Estimates for ideal, clean interfaces

Calculations on F-43m NiMnSb(100) on R-3m Cs2O(10-14) with estimated r2SCAN+rVV10 (remark: this method failed a lab check: work of separation) yield a work of interfacial separation of 1.5 J m-2. With estimated r2SCAN+rVV10, we obtain for SrF2 (110) [Fm-3m] with a Ti2N (111) [P42/mnm] overlayer (remark: this method failed a lab check: work of separation) a work of interfacial separation of 0.7 J m-2. Calculations on YAg (110) [Pm-3m] with a CoAl (100) [Pm-3m] overlayer with estimated r2SCAN+rVV10 yield a work of interfacial separation of 3.9 J m-2. Calculations on MgI2 (01-11) [P-3m1] with a MgGeN2 (100) [Pna21] overlayer with estimated r2SCAN+rVV10 yield a work of interfacial separation of 0.7 J m-2.